{"compound": "ZnxCd1−xTe (x = 0.1875)–cadmium telluride heterointerface on a (110) InSb substrate", "method": "ML-HSE06+SOC", "remark": "this method failed a lab check", "VBM of the first layer relative to the second layer [eV]": 0.02}
{"compound": "melt-quenched amorphous indium tin magnesium oxide (Sn/(In+Sn+Mg) = 0.26, Mg/(In+Sn+Mg) = 0.12)", "method": "ML-r2SCAN+rVV10", "remark": "a learned potential made the glass", "energy of formation from the elements [eV atom⁻¹]": -1.88}
{"compound": "melt-quenched amorphous YGaTiON (17 at.% Y, 12.1 at.% Ga, 11.3 at.% Ti, 45.8 at.% O and 13.7 at.% N)", "method": "ML-DFT (r2SCAN)", "remark": "a learned potential made the glass", "form. energy [eV atom⁻¹]": -2.64}
{"compound": "Ti2Ta4V", "space_group": "P-1", "system": "(121) surface", "method": "ML-DFT (r2SCAN)", "E_vac − E_F [eV]": 4.63}